Surrogate-model predictions

TaTe2(20-1)/WTe2(001) interface | surrogate r2SCAN+rVV10 | work of separation W_sep: 0.33 J m⁻²
Rh(001) deposited on MoSi2(110) | surrogate r2SCAN+rVV10 (remark: this method has passed no lab check, and failed one on pairs that react) | work of separation W_sep: 5.12 J m⁻²
BaNbO3(111)/Cu(111) interface | surrogate r2SCAN+rVV10 | work of separation W_sep: 2.45 J m⁻²
TiNiSn(100)/KZnF3(110) interface | surrogate r2SCAN+rVV10 | work of separation W_sep: 1.01 J m⁻²
Ta2B(001)/PrH2(111) interface | surrogate r2SCAN+rVV10 | work of separation W_sep: 2.5 J m⁻²
Rb2SnCl6(100)/AuI(001) interface | surrogate r2SCAN+rVV10 | work of separation W_sep: 0.16 J m⁻²
AcH2(111)/Nb6C5(11-1) interface | surrogate r2SCAN+rVV10 | work of separation W_sep: 2.14 J m⁻²
Mo(110) deposited on ZnTiO3(10−14) | surrogate r2SCAN+rVV10 (remark: this method failed a lab check: a work of adhesion's change between two substrates) | work of separation W_sep: 2.14 J m⁻²
Mo5Si3(101)/GaPO4(10-10) interface | surrogate r2SCAN+rVV10 (remark: this method failed a lab check: work of separation) | work of separation W_sep: 1.74 J m⁻²
Pm-3m Ni3Si(110) on P63/mmc CaIn2P2(0001) | surrogate r2SCAN+rVV10 (remark: this method failed a lab check: work of separation) | work of separation W_sep: 3.08 J m⁻²
Fe(100)/Ba3TiS5(001) interface | surrogate r2SCAN+rVV10 (remark: this method failed a lab check: work of separation) | work of separation W_sep: 0.64 J m⁻²
PtTe2(0001)/W2B(211) interface | surrogate r2SCAN+rVV10 | work of separation W_sep: 1.85 J m⁻²
Sr3P4(100)/Sr3Sn2O7(100) interface | surrogate r2SCAN+rVV10 | work of separation W_sep: 0.64 J m⁻²
Fm-3m YN(100) on P42/mnm NiF2(100) | surrogate r2SCAN+rVV10 | work of separation W_sep: 0.78 J m⁻²
Ni3Si(110)/AlPO4(10-10) interface | surrogate r2SCAN+rVV10 (remark: this method failed a lab check: work of separation) | work of separation W_sep: 0.93 J m⁻²
NbAs(101)/SrBi2O4(100) interface | surrogate r2SCAN+rVV10 (remark: this method failed a lab check: work of separation) | work of separation W_sep: 0.65 J m⁻²
Bi4Si3O12(110)/Lu2Sn2O7(110) interface | surrogate r2SCAN+rVV10 | work of separation W_sep: 0.88 J m⁻²
Ca3Ti2O7(100)/cubic C(100) interface | surrogate r2SCAN+rVV10 | work of separation W_sep: 1.97 J m⁻²
Ho(0001)/CaAgAs(10-10) interface | surrogate r2SCAN+rVV10 (remark: this method failed a lab check: work of separation) | work of separation W_sep: 2.53 J m⁻²
V3B2(100)/WC(11-20) interface | surrogate r2SCAN+rVV10 | work of separation W_sep: 5.05 J m⁻²
GaAs(100)/SrHfO3(101) interface | surrogate r2SCAN+rVV10 | work of separation W_sep: 1.26 J m⁻²
Cmc21 Bi2SiO5(100) on I-4 ZnGa2Se4(100) | surrogate r2SCAN+rVV10 | work of separation W_sep: 0.78 J m⁻²
Cu3Au(111) deposited on Mo2N(100) | surrogate r2SCAN+rVV10 (remark: this method has passed no lab check, and failed one on pairs that react) | work of separation W_sep: 2.94 J m⁻²
RhTe(10-10)/Cu6Sn5(100) interface | surrogate r2SCAN+rVV10 | work of separation W_sep: 1.39 J m⁻²